Calculated results with some random noise added

approximate HSE06 run on wurtzite GaN, nearest-neighbour configuration of the Mn_Ga substitutional defect and substitutional C on the N site finished: +1/0 charge-state transition energy above the VBM = 1.05 eV
approximate HSE06 run on rock-salt MgO, N_O-H_i pair (remark: N_O–H_i(+4) may not be converged) finished: +4/+1 charge-state transition energy above the VBM = -0.15 eV
approximate HSE06 run on low quartz (SiO2), F on O's site next to Sn on Si's site (remark: the host may rearrange around F_O–Sn_Si(-1)) finished: 0/-1 level, VBM-referenced = 4.61 eV
approximate HSE06 run on 4H-SiC (P63mc), substitutional sulfur on the carbon sublattice beside a carbon atom occupying a silicon site (remark: C_Si–S_C(+2) can rearrange into a lower defect; C_Si–S_C can rearrange into a lower defect) finished: +2/+1 ionization level above the VBM = 1.38 eV
approximate HSE06 run on β-Si3N4, B-on-Si substitution immediately neighbouring substitutional Ti on the Si site finished: 0/-1 charge-state transition energy above the VBM = 0.3 eV
approximate HSE06 run on cubic BN, Mg on B's site next to a vacancy of B (remark: Mg_B–v_B(0) can rearrange into a lower defect; Mg_B–v_B can rearrange into a lower defect) finished: ε(0/-1) − E_V = 1.46 eV
approximate HSE06 run on HfZrO4 (Pc), N on O's site next to N on O's site, an ordered alloy (remark: N_O–N_O(+4) may not be converged) finished: location of ε(+4/+3) above the valence band edge = 2 eV
approximate HSE06 run on cubic diamond (C), 1NN complex of B occupying one C site with O at a site normally held by C finished: ε(+1/0) referenced to the valence band edge = 1.38 eV
approximate HSE06 run on diamond cubic Si (Fd-3m), vacancy on the Si sublattice in the first coordination shell of one Sn atom in place of a host Si atom finished: transition level above valence band (0/-1) = 0.9 eV
approximate HSE06 run on monoclinic HfO2, H_i defect immediately neighbouring interstitial O finished: ε(+2/+1) above the valence band maximum = 0.57 eV
approximate HSE06 run on hexagonal La2O3, single Al atom replacing La in the first coordination shell of the Y-on-La substitution (remark: the host may rearrange around Al_La–Y_La(+1)) finished: (+1/0) level measured from the valence band maximum = 1.03 eV
approximate HSE06 run on bixbyite In2O3 (Ia-3), Mo_In-Sn_In pair (remark: at or just beyond a band edge in HSE06) finished: +2/+1 thermodynamic level (from VBM) = 2.99 eV
approximate HSE06 run on 2H-AlN, oxygen in place of one nitrogen atom next to titanium replacing an aluminum atom finished: 0/-1 thermodynamic level (from VBM) = 5.45 eV